Rough figures, taken from calculations and perturbed at random.

Approximate DFT-r2SCAN | the Si0.75Ge0.25-on-Si(001) heterojunction (remark: the alloy is an ordered stand-in) | conduction band offset (Si0.75Ge0.25 less Si) | about 0.00 eV
Density functional theory with approximate DFT-HSE06 puts the metastable transition level above valence band (0/-1) for a pair made of an O monovacancy and Ti substituting for Hf in ferroelectric orthorhombic HfO2 at about 3.7 eV.
This section concerns a pair made of a H interstitial defect and Al substituting for Zn in InGaZnO4 (P2/m, an ordered alloy) (remark: at or just beyond a band edge in HSE06), whose transition level above valence band (+2/0) in approximate DFT-HSE06 is about 2.9 eV.
As for a pair made of S substituting for N and In substituting for Ga in GaN, the binding energy (positive if they attract) (between neutral defects) with approximate DFT-HSE06 comes out at about -0.28 eV.
Density functional theory with approximate DFT-r2SCAN puts the migration barrier (within the (0 0 1) plane) for N_i diffusion in SnO (P4/nmm, tetragonal, charge state -1) (remark: In r2SCAN a form with the displaced host atom further from the guest, or the host further rearranged, lies up to 0.5 eV below the lowest compact form) at about 1.3 eV.
The approximate DFT-HSE06 data give the transition level above valence band (+1/-1) for a pair made of Sn substituting for Hf and F substituting for O in monoclinic HfO2 (P21/c) as about 4.44 eV.
Approximate DFT-r2SCAN puts the transition level above valence band (+2/0) for a pair made of S substituting for P and S substituting for P in GaP (remark: the host may rearrange around S_P–S_P(0)) at about 1.73 eV.
At the approximate DFT-HSE06 level, the binding energy (positive if they attract) (between neutral defects) for a pair made of Zn substituting for Ga and O substituting for As in GaAs is about 1.74 eV.
If approximate DFT-HSE06 is used for Cu_i diffusion in YF3 (Pnma, orthorhombic, charge state +2, unpaired electrons: 1), the resulting migration barrier (along [0 1 0]) is 1.86 eV.
